crystal	symmetry	system	functional	remark	result
AgZn/α-Ga₂O₃(11-20)	-	-	ML-r²SCAN with HSE06 band edges	this method failed a lab check	electron barrier 0.63 eV
a-ZrO₂/crystalline Hf₃TaC₄ interface	-	-	ML-r2SCAN	a learned potential made the glass	unrelaxed work of separation 2.15 J/m²
Y₁₇O₂₁N₃	No. 1	antisite nitrogen on the yttrium sublattice	ML-r²SCAN with HSE06 band edges	further charges may be stable	transition level above valence band (0/-1) 2.19 eV
AlCoSiHgAu₃	No. 216	(1 1 1) face	ML-RPBE	-	adsorption energy of H by RPBE -0.05 eV
La–Hf–O–N glass (23.4 at.% La, 17.7 at.% Hf, 36 at.% O and 23 at.% N)	-	-	ML-r²SCAN with HSE06's shift	a learned potential made the glass; this method failed a lab check	predicted Tauc gap 3.22 eV
NbPd₂Pt	No. 59	-	ML-r2SCAN	-	shear modulus 82 GPa
Ba₃Sr₉V₄Br₁₂	No. 47	-	ML-HSE06	-	formation energy -1.49 eV per atom
Ca₃HfO₅	No. 160	at 300 K	ML-r2SCAN	-	isotopically pure lattice thermal conductivity 4.6 W/(m K)
HoS(100) on Sn₂S₃(101)	-	-	ML-r²SCAN+rVV10	this method failed a lab check	work of separation 1.19 J/m²
Rb₂CoVS₄	No. 70	-	ML-r²SCAN+rVV10	-	mean electron effective mass 6.4 electron masses
P4/mmm MnPt(001) on P63/mmc Mg(0001)	-	-	ML-r²SCAN+rVV10	this method failed a lab check	work of separation 3.45 J/m²
AuI(001) on LuNbO₄(22-1), lattice match 3	-	-	ML-r²SCAN+rVV10	this method failed a lab check	work of separation 0.30 J/m²
Zr2Fe2InSb	I-42d	(001) surface, from the bulk band edges	ML-HSE06	-	ionization potential 4.13 eV
Mg₄Te₃Se	No. 31	tellurium vacancy defect	ML-r²SCAN+rVV10 with HSE06 band edges	further charges may be stable	transition level above valence band (0/-1) 2.99 eV
BiPO₄(0001)/Ca₂AsI(10-14) junction	-	-	ML-r²SCAN+rVV10 with HSE06 band edges	-	valence offset (film less substrate) -3.09 eV
amorphous SiO2/HfO2 with an oxide layer of 50% Sm and 50% Th	-	-	ML-r2SCAN	a learned potential made the glass; this method failed a lab check; the HfO2 is largely crystalline	threshold shift -0.426 V
La₅Fe₈In₅	No. 12	-	ML-r2SCAN	-	predicted band gap 0.00 eV
FeCo₂SbN	No. 63	-	ML-r2SCAN	-	plasma frequency 2.02 eV
Os(0001)/BeO(10−10) (wurtzite structure)	-	-	ML-r²SCAN+rVV10 with HSE06 band edges	-	electron barrier 5.64 eV
Ba2Pd5Ge	I4mm	-	ML-r2SCAN	-	bulk modulus 70 GPa
amorphous W10As2Ge3S85	-	-	ML-r²SCAN with HSE06's shift	a learned potential made the glass; this method failed a lab check	predicted Tauc gap 1.99 eV
NiAl(110)/SrO₂(001)	-	-	ML-r²SCAN+rVV10 with HSE06 band edges	this method failed a lab check	electron barrier 3.16 eV
In0.5Al0.3125Ga0.1875P/In0.0625Al0.9375P on GaAs(001)	-	-	ML-HSE06 with spin–orbit coupling	this method failed a lab check	electron barrier from the first layer into the second -0.47 eV
CsKTaP7	R-3m	at 300 K	ML-r2SCAN	-	isotopically pure lattice thermal conductivity 0.66 W/(m K)